Output of a DFT surrogate (not first-principles results).

ML-r2SCAN+rVV10 gives GaIn2 (40-1) (No. 12) a specific surface energy of 0.5 J/m².

ML-r2SCAN meta-GGA predicts that α-FeSi2 on GaSb(110) has an interface energy of 1.6 J/m².

ML-r2SCAN+rVV10 gives amorphous 90.7ZrO2·9.3Ta2O5 (remark: a learned potential made the glass) a density of 6.0 g/cm3.

an ML model of the study of adsorption in HSE06 (starting from r2SCAN's structures) gives Ru3MoZr2 (01-18) (No. 166) a HSE06 ΔE_ads(H) of -1.1 eV.

ML-r2SCAN+rVV10 with HSE06 band edges predicts that zinc-blende BN (100)/tetragonal Cu2CdSnS4 (001) has a valence band step from the substrate to the film of -0.6 eV.

ML-r2SCAN meta-GGA predicts that GaSi2 (010) (No. 53) has a specific surface energy of 0.9 J/m².

ML-HSE06 on a learned potential's paths predicts that P vacancy hopping in TiVP3O12 (No. 12) (ion charge: 2, path: the easiest) has a barrier height for migration of 1.9 eV.

ML-r2SCAN+rVV10 predicts that a film of orthorhombic FeB (210) on cubic SrTiO3 (100), lattice match 4 (remark: this method failed a lab check) has an ideal work of separation (W_sep) of 1.4 J/m².

ML-r2SCAN meta-GGA predicts that RhSn2 on SiGe(001) has an interface energy of 0.7 J/m².

ML-r2SCAN meta-GGA predicts that Ir2Mg3Sr2 (No. 12) has a bulk elastic modulus of 53 GPa.

an ML model of the study of adsorption in HSE06 (starting from r2SCAN's structures) predicts that Cr3In4Si4Ni17P2 (101) (No. 129) has a HSE06 ΔE_ads(H) of -0.8 eV.

ML-r2SCAN+U+rVV10 gives CrBr2Cl (C2/m) an effective mass of electrons of 3 m_e.